NdOTiZn is characterized by an ML-estimated resistivity of 4.24 μΩ cm.